Machine-learning estimates, not calculations

[surrogate HSE06] monoclinic HfO2, Ni-on-Hf substitution immediately neighbouring one Si atom in place of a host Hf atom (remark: shallow levels aren't counted): charge transition level (0/-1) below the conduction band minimum = 4.06 eV
[ML-predicted HSE06] 3C-SiC (space group F-43m), nearest-neighbor pair of a Cl_i interstitial and N in place of one Si atom: neutral complex dissociation energy = 2.49 eV
[surrogate HSE06] α-quartz SiO2, 1NN complex of Ba on the Si sublattice with the K_i defect: binding energy at E_F = mid-gap = 2.76 eV